Values estimated by a neural network (not first-principles results).

When Y7ScGa9PdPt35 (space group P-1) is calculated with ML-DFT (r2SCAN), the ε$_2$ at 2 eV excluding the intraband (Drude) term is 23.5.
We ran ML-DFT (r2SCAN) on ordered Ba$_{0.5}$Ca$_{1.5}$Ni (space group P$\bar{3}$m1) and found that its ε$_2$ at 2 eV excluding the intraband (Drude) term is 11.5.
When Eu$_2$Au$_3$Mg$_4$Ge (space group P$\bar{4}$m2) is calculated with ML-DFT (r2SCAN), the ε$_2$ at 2 eV excluding the intraband (Drude) term is 13.4.
When Sc$_5$ZrSi$_6$ (space group Immm) is calculated with ML-DFT (r2SCAN), the ε$_2$ at 2 eV excluding the intraband (Drude) term is 19.2.
When CrAl$_3$ (space group P$\bar{6}$m2) is calculated with ML-DFT (r2SCAN), the ε$_2$ at 2 eV excluding the intraband (Drude) term is 31.8.
We ran ML-DFT (r2SCAN) on Sc$_2$Ti$_2$Al$_2$NiIr (space group P3m1) and found that its ε$_2$ at 2 eV excluding the intraband (Drude) term is 20.2.
When ScTiCu$_4$ZnAl (space group P4/mmm) is calculated with ML-DFT (r2SCAN), the ε$_2$ at 2 eV excluding the intraband (Drude) term is 11.2.
We ran ML-DFT (r2SCAN) on Mo$_4$VB$_{10}$ (space group P6/mmm) and found that its ε$_2$ at 2 eV excluding the intraband (Drude) term is 18.4.